crystal	theory	remark	result
Al0.0625In0.9375N/Al0.625Ga0.375N on In0.375Al0.5Ga0.125N(10−10)	ML-HSE06 + spin-orbit coupling	this method failed a lab check	barrier height for electrons going from Al<sub>0.0625</sub>In<sub>0.9375</sub>N to Al<sub>0.625</sub>Ga<sub>0.375</sub>N 1.54 eV
GaAsSb (93.75% Sb)/CdTe (substrate: CdTe(001))	ML-HSE06 + spin-orbit coupling	this method failed a lab check	barrier height for electrons going from GaAs<sub>0.0625</sub>Sb<sub>0.9375</sub> to CdTe 0.49 eV
InGaAs (75% In)/In<sub>0.0625</sub>Al<sub>0.9375</sub>As<sub>0.5625</sub>Sb<sub>0.4375</sub> (substrate: InAs(110))	ML-HSE06 + spin-orbit coupling	this method failed a lab check	barrier height for electrons going from In<sub>0.75</sub>Ga<sub>0.25</sub>As to In<sub>0.0625</sub>Al<sub>0.9375</sub>As<sub>0.5625</sub>Sb<sub>0.4375</sub> 1.22 eV
SiSn (3.125% Sn)/SiGe (71.875% Ge) (substrate: Si<sub>0.75</sub>Ge<sub>0.25</sub>(001))	ML-HSE06 + spin-orbit coupling	this method failed a lab check	barrier height for electrons going from Si<sub>0.96875</sub>Sn<sub>0.03125</sub> to Si<sub>0.28125</sub>Ge<sub>0.71875</sub> 0.35 eV
CdS/In0.25Al0.75As on InP(001)	ML-HSE06 + spin-orbit coupling	this method failed a lab check	barrier height for electrons going from CdS to In<sub>0.25</sub>Al<sub>0.75</sub>As 0.88 eV
InGaAs (93.75% In)/In<sub>0.25</sub>Al<sub>0.3125</sub>Ga<sub>0.4375</sub>Sb (substrate: InSb(001))	ML-HSE06 + spin-orbit coupling	this method failed a lab check	barrier height for electrons going from In<sub>0.9375</sub>Ga<sub>0.0625</sub>As to In<sub>0.25</sub>Al<sub>0.3125</sub>Ga<sub>0.4375</sub>Sb 1.00 eV
Si0.65625Ge0.34375/In0.25Al0.75P on Ge(110)	ML-HSE06 + spin-orbit coupling	this method failed a lab check	barrier height for electrons going from Si<sub>0.65625</sub>Ge<sub>0.34375</sub> to In<sub>0.25</sub>Al<sub>0.75</sub>P 0.20 eV
In0.8125Al0.1875P/GaAs0.75P0.25 on GaAs(001)	ML-HSE06 + spin-orbit coupling	this method failed a lab check	barrier height for electrons going from In<sub>0.8125</sub>Al<sub>0.1875</sub>P to GaAs<sub>0.75</sub>P<sub>0.25</sub> 0.02 eV
GeSn (12.5% Sn)/GaAsP (6.25% P) (substrate: AlP<sub>0.6875</sub>Sb<sub>0.3125</sub>(001))	ML-HSE06 + spin-orbit coupling	this method failed a lab check	barrier height for electrons going from Ge<sub>0.875</sub>Sn<sub>0.125</sub> to GaAs<sub>0.9375</sub>P<sub>0.0625</sub> 0.15 eV
Al<sub>0.6875</sub>Ga<sub>0.3125</sub>As<sub>0.5</sub>P<sub>0.5</sub>/GaAs (substrate: AlAs(110))	ML-HSE06 + spin-orbit coupling	this method failed a lab check	barrier height for electrons going from Al<sub>0.6875</sub>Ga<sub>0.3125</sub>As<sub>0.5</sub>P<sub>0.5</sub> to GaAs -0.14 eV
In0.5Al0.5As0.9375P0.0625/In0.3125Ga0.6875P0.125Sb0.875 on InP(110)	ML-HSE06 + spin-orbit coupling	this method failed a lab check	barrier height for electrons going from In<sub>0.5</sub>Al<sub>0.5</sub>As<sub>0.9375</sub>P<sub>0.0625</sub> to In<sub>0.3125</sub>Ga<sub>0.6875</sub>P<sub>0.125</sub>Sb<sub>0.875</sub> 0.06 eV
MgS0.3125Te0.6875/GaSb on MgS0.3125Te0.6875(001)	ML-HSE06 + spin-orbit coupling	this method failed a lab check	barrier height for electrons going from MgS<sub>0.3125</sub>Te<sub>0.6875</sub> to GaSb -0.64 eV
AlP/GaAsP (81.25% P) (substrate: Ge(110))	ML-HSE06 + spin-orbit coupling	this method failed a lab check	barrier height for electrons going from AlP to GaAs<sub>0.1875</sub>P<sub>0.8125</sub> 0.35 eV
GaSb/GaAsSb (93.75% Sb) (substrate: AlP<sub>0.25</sub>Sb<sub>0.75</sub>(001))	ML-HSE06 + spin-orbit coupling	this method failed a lab check	barrier height for electrons going from GaSb to GaAs<sub>0.0625</sub>Sb<sub>0.9375</sub> -0.10 eV
InAs/InSb (substrate: InAs(001))	ML-HSE06 + spin-orbit coupling	this method failed a lab check	barrier height for electrons going from InAs to InSb 0.76 eV
InAs/Al<sub>0.6875</sub>Ga<sub>0.3125</sub>As<sub>0.9375</sub>P<sub>0.0625</sub> (substrate: InP(001))	ML-HSE06 + spin-orbit coupling	this method failed a lab check	barrier height for electrons going from InAs to Al<sub>0.6875</sub>Ga<sub>0.3125</sub>As<sub>0.9375</sub>P<sub>0.0625</sub> 0.87 eV